## Fddd TiSi2(111) on R3c LiNbO3(11-20)
ML-r²SCAN+rVV10 results
remark: this method failed a lab check
work of separation (WoS): 1.1 J m⁻²

## double-layer SrThCl₆
ML-r²SCAN+rVV10 results
remark: this method failed a lab check
reversible work of separation per unit interface area: 0.41 J m⁻²

## Bi(0001)/MoB(110) (α-MoB type)
ML-r²SCAN+rVV10 results
remark: this method failed a lab check
interfacial cleavage energy: 1.2 J m⁻²

## Mo-V-Al compound MoV₂Al₄ in Immm
ML-r2SCAN results
bulk modulus B: 139 GPa

## RbK₂AcBr₆ (rubidium potassium actinium bromide) in R3
ML-r²SCAN+rVV10 results
conduction-band effective mass: 0.4 m_0

## crystalline PdZrC₂/amorphous HfO₂ stack, interfacial oxygen 7 nm⁻²
ML-r2SCAN results
remark: a learned potential made the glass; this method failed a lab check
EWF: 4.2 eV

## Ta₄Zr₂Ge₃C₂ in Cmmm, neutral vacancy on the tantalum sublattice, in the tantalum-rich limit
ML-r2SCAN results
formation enthalpy: 2.4 eV

## largely disordered LuTi/amorphous ZrO₂ stack
ML-r2SCAN results
remark: a learned potential made the glass; this method failed a lab check
EWF: 3.5 eV

## P4/mmm MnPt(001) on top of R-3m B₆P(10-11)
ML-r²SCAN+rVV10 results
remark: this method failed a lab check
work of separation (WoS): 3.8 J m⁻²

## Mg-Zn-In-Ga compound Mg₅Zn₂In₈Ga₅ in P4/mmm
ML-r2SCAN results
plasma frequency: 7.7 eV

## Nb₂AlC/AlN(0001) Schottky junction
ML-r2SCAN results
interfacial energy σ: 1.3 J m⁻²

## Fm-3m Co2FeAl(100) on F-43m GaSb(111)B, fit 2
ML-r²SCAN+rVV10 results
remark: this method failed a lab check
work of separation (WoS): 3.1 J m⁻²